Properties predicted by machine learning for known or invented materials

formula; symmetry; theory; α_direct at λ = 589 nm [per μm]
C₁₈H₄CuBr₁₀N₂O₄; #2; ML-r2SCAN+rVV10 shifted to the HSE06 gap; 0.0
strontium yttrium aluminum telluride (Sr₂YAlTe₅); #36; ML-r2SCAN+rVV10 shifted to the HSE06 gap; 0.9
Mg₂Ba₂P₂O; #139; ML-r2SCAN shifted to the HSE06 gap; 4.0
erbium tribromide; #148; ML-r2SCAN+rVV10 shifted to the HSE06 gap; 0.0
PoCl; #12; ML-r2SCAN+rVV10 shifted to the HSE06 gap; 9.6
potassium francium lanthanum bromide (KFrLa₂Br₈); #10; ML-r2SCAN+rVV10 shifted to the HSE06 gap; 0.0
RbCF5; C2/m; ML-r2SCAN+rVV10 shifted to the HSE06 gap; 0.0
CuC₃N₃H₄Br; #2; ML-r2SCAN+rVV10 shifted to the HSE06 gap; 0.0
cesium platinum phosphide (Cs₄PtP₂); #166; ML-r2SCAN+rVV10 shifted to the HSE06 gap; 21.6
C₁₄H₁₄NiN₁₀; #2; ML-r2SCAN+rVV10 shifted to the HSE06 gap; 0.0
yttrium thulium zirconium oxide (Y₃Tm₅ZrO₁₄); #150; ML-r2SCAN shifted to the HSE06 gap; 0.0
magnesium zirconium selenide (MgZrSe₂); #194; ML-r2SCAN shifted to the HSE06 gap; 35.1